Provenance: each value below was estimated by a machine-learned model emulating the named method, and none was calculated or measured. Some random noise has been added.

According to surrogate HSE06, the E$_{bind}$ for neutral defects (energy cost of separating the pair) for interstitial B complexed with Sb replacing Te in zinc blende CdTe equals 1.8 eV.
The surrogate HSE06 number for the complex binding energy for neutral pair from neutral constituents (positive = bound) of the Be$_{\mathrm{Si}}$-Ti$_{\mathrm{Zr}}$ associate in zirconium silicate (I4$_1$/amd, tetragonal) is 0.75 eV.
This section concerns a vacancy–Al defect pair (v_In–Al_i) in CuAu-I ordered In0.5Ga0.5As (P-4m2, no. 115, compositionally ordered alloy), whose complex binding energy (energy released on pairing) for neutral defects in surrogate HSE06 is about 4.39 eV.
The surrogate HSE06 functional places the binding energy (positive if they attract) (between neutral defects) for a vacancy of O next to Sn on Ti's site in tetragonal SrTiO3 (I4/mcm) at about 0.3 eV.
For a vacancy of O next to In on La's site in rhombohedral LaAlO3 (R-3c), the E_b (neutral pair from neutral constituents, positive if bound) expected from surrogate HSE06 is 0.9 eV.
For reference, the surrogate HSE06 binding energy (positive if they attract) (between neutral defects) for a carbon atom occupying a zirconium lattice site neighboring a silver interstitial defect in O4SiZr (I4_1/amd) is 2.9 eV.
Surrogate HSE06 predicts the binding energy E$_{b}$ (energy released on pairing) for neutral pair from neutral constituents for Pt in an interstitial position neighboring a N interstitial in β-Si$_{3}$N$_{4}$ to be 4.4 eV.
The binding energy obtained with surrogate HSE06 for an extra Sc atom on the monolayer directly beside the Se vacancy in monolayer MoSe₂ (remark: all defects neutral) is 3.7 eV.
Result for the v_Al-S_O associate in θ-Al2O3 (C2/m), surrogate HSE06 level, binding energy of the complex (neutral pair from neutral constituents, isolated defects minus complex): about 4.2 eV.
For Li replacing W complexed with H replacing S in 2H-tungsten disulfide (P63/mmc), we find the surrogate HSE06 pairing energy (neutral defects, energy released on pairing) to be 1.62 eV.
